Machine-learning estimates, not calculations

estimated r2SCAN+rVV10 gives Immm V3B4(001) on Fm-3m Th(111) a work of interfacial separation of 3.6 J/m^2.
estimated r2SCAN+rVV10 predicts that a RuB₂(001)/GdNbO₄(010) junction (remark: this method failed a lab check: work of separation) has a work of interfacial separation of 1.3 J/m^2.
estimated r2SCAN+rVV10 predicts that a Cs(111)/Mo(110) junction has a work of interfacial separation of 0.8 J/m^2.
estimated r2SCAN+rVV10 predicts that P4/mmm TiAl(001) on F-43m ZnS(111)B (remark: this method failed a lab check: work of separation) has a work of interfacial separation of 3.2 J/m^2.
estimated r2SCAN+rVV10 gives a TiSi₂(010) (Cmcm)/TaC(100) junction a work of interfacial separation of 2.7 J/m^2.
estimated r2SCAN+rVV10 gives a CaMg₂N₂(0001)/CdSnAs₂(101) junction a work of interfacial separation of 0.7 J/m^2.
estimated r2SCAN+rVV10 gives an Er(0001)/SrPd₅(112̄1) junction a work of interfacial separation of 3.9 J/m^2.
estimated r2SCAN+rVV10 predicts that a Ni₃Se₂(101̄1)/Ba₃V₂O₈(0001) junction (remark: this method failed a lab check: work of separation) has a work of interfacial separation of 0.3 J/m^2.
estimated r2SCAN+rVV10 gives a film of W(110) on Ru-terminated RuSi(111) (remark: this method has passed no lab check, and failed one on pairs that react) a work of separation (WoS) of 4.6 J/m^2.
estimated r2SCAN+rVV10 predicts that a ScSi(001)/Nb₂C(100) junction has a work of interfacial separation of 3.3 J/m^2.
estimated r2SCAN+rVV10 predicts that a Na₂PtO₂(011)/Pr₂O₂Te(101) junction has a work of interfacial separation of 1 J/m^2.
estimated r2SCAN+rVV10 predicts that a ZrS(001)/monoclinic Al₂O₃(100) junction (remark: this method failed a lab check: work of separation) has a work of interfacial separation of 0.4 J/m^2.
estimated r2SCAN+rVV10 predicts that Sc(0001) on NiSi(210) (MnP structure) (remark: this method has passed no lab check, and failed one on pairs that react) has a work of separation (WoS) of 3.8 J/m^2.
estimated r2SCAN+rVV10 gives Cmcm ZrSi2(010) on Pmc21 AlGaN2(100) [wurtzite (11-20)] (remark: this method failed a lab check: work of separation) a work of interfacial separation of 3.2 J/m^2.
estimated r2SCAN+rVV10 predicts that P-6m2 WC(10-10) on P-3m1 Co2AlSi2(0001) has a work of interfacial separation of 3.4 J/m^2.
estimated r2SCAN+rVV10 gives Pm-3m TmAu(100) on I4/mmm ZrAl3(001) a work of interfacial separation of 2.8 J/m^2.
estimated r2SCAN+rVV10 gives Imma Zn2SnO4(010) [spinel (110)] on Fm-3m Xe(110) a work of interfacial separation of 0.3 J/m^2.
estimated r2SCAN+rVV10 predicts that Cmcm CaSO4(100) on C2/m CuNbO3(110) has a work of interfacial separation of 0.9 J/m^2.
estimated r2SCAN+rVV10 predicts that a SmRh(100)/PtTe(0001) junction has a work of interfacial separation of 2.1 J/m^2.
estimated r2SCAN+rVV10 gives a bcc W(110)/CaPdF₆(011̄2) junction (remark: this method failed a lab check: work of separation) a work of interfacial separation of 3.6 J/m^2.
estimated r2SCAN+rVV10 gives Pm-3m YbIn(110) on P-6m2 TaN(10-11) a work of interfacial separation of 2.9 J/m^2.
estimated r2SCAN+rVV10 gives a CaTiO₃(010)/cubic LaAlO₃(110) junction a work of interfacial separation of 2 J/m^2.
estimated r2SCAN+rVV10 gives Cmc21 BaZnF4(010) on R-3m Ca2PI(10-14) a work of interfacial separation of 0.7 J/m^2.
estimated r2SCAN+rVV10 gives a TaO₂(100)/Cu₂GeTe₃(121) junction a work of interfacial separation of 0.9 J/m^2.
estimated r2SCAN+rVV10 predicts that a NdSb(100)/NbP(001) junction has a work of interfacial separation of 2.4 J/m^2.
estimated r2SCAN+rVV10 gives a NaAlF₄(010)/ZnTe(110) junction a work of interfacial separation of 0.2 J/m^2.
estimated r2SCAN+rVV10 gives a CaMg₂N₂(0001)/MgBe₂N₂(0001) junction a work of interfacial separation of 0.5 J/m^2.
estimated r2SCAN+rVV10 gives AgMg(110) on V2C(110) (ζ-Fe2N structure) (remark: this method has passed no lab check, and failed one on pairs that react) a work of separation (WoS) of 2.6 J/m^2.
estimated r2SCAN+rVV10 predicts that a FeAl₆(111)/Ag₂GeS₃(100) junction (remark: this method failed a lab check: work of separation) has a work of interfacial separation of 1.2 J/m^2.
estimated r2SCAN+rVV10 predicts that an YPt₃(100)/NiB(110) junction has a work of interfacial separation of 3.9 J/m^2.
estimated r2SCAN+rVV10 gives a CuAlTe₂(103)/InS(101) junction a work of interfacial separation of 0.4 J/m^2.
estimated r2SCAN+rVV10 predicts that a Hf₃Ge₂(100)/Ca₂Ge(100) junction (remark: this method failed a lab check: work of separation) has a work of interfacial separation of 1.7 J/m^2.